These calculated values have been blurred a little, so none is exact

monoclinic HfO2 (P21/c), interstitial N next to interstitial N / approximate HSE06 (remark: the host may rearrange around N_i–N_i(-4); N_i–N_i(-4) may not be converged) / (−2/−4) transition level above the valence band: 4.3 eV
alpha-Al2O3, N_O-Mg_Al complex / approximate HSE06 / (+3/+2) triple donor level below the conduction band: 7.42 eV
4H-SiC, vanadium-for-silicon substitution paired with a boron-for-silicon substitution / approximate HSE06 / binding energy for (B_Si–vanadium_Si)^0 formed from B_Si^-1 + vanadium_Si^+1 (isolated defects minus complex): 0.47 eV